Predictions of a model fitted to DFT for materials that may not exist

Within ML-r2SCAN+rVV10, a-Ge$_{0.12}$P$_{0.1}$Te$_{0.47}$S$_{0.31}$ (remark: a learned potential made the glass) is found to have a formation energy of -0.03 eV/atom.

Within ML-r2SCAN+rVV10, a-In$_{0.64}$Ge$_{0.09}$Se$_{0.27}$ (remark: a learned potential made the glass) is found to have a formation energy of -0.21 eV/atom.

fcc Al(100) on an orthorhombic ZnSb(100) substrate was studied in ML-r2SCAN+rVV10 with HSE06 band edges (remark: this method failed a lab check), where its electron barrier equals 0.57 eV.

Nd$_{7}$S$_{6}$Cl$_{9}$ (P2/c) was studied in ML-r2SCAN+rVV10, where its mean electron effective mass equals 1.98 m_e.

Within ML-r²SCAN, BiP$_{2}$Pt$_{2}$S$_{4}$ (P$\bar{1}$) is found to have an electronic permittivity by r2SCAN of 11.3.

HfCoGa$_{5}$ (P4/mmm) was studied in ML-r²SCAN, where its formation energy equals -0.36 eV/atom.

SrThP$_{2}$Se$_{8}$ (P$\bar{3}$m1) was studied in ML-HSE, where its estimated band gap equals 1.92 eV.

ZrAg in contact with ZnO(10$\bar{1}$0) was studied in ML-r2SCAN with HSE06 band edges (remark: this method failed a lab check), where its electron barrier equals -0.31 eV.

a-Y$_{0.8}$Ge$_{0.2}$O$_{1.6}$ was studied in ML-r2SCAN+rVV10 (remark: a learned potential made the glass), where its formation energy equals -3.42 eV/atom.

Li$_{3}$BiO$_{3}$ (P$\bar{1}$) was studied in ML-r²SCAN, where its shear modulus equals 27.0 GPa.

The (0001) surface of TbNiSn (P$\bar{6}$2m) was studied in ML-RPBE, where its adsorption energy of CO by RPBE equals -1.86 eV.

monolayer GaSe on Os(10-10) was studied in ML-r2SCAN+rVV10, where its unrelaxed work of separation equals 1.21 J/m².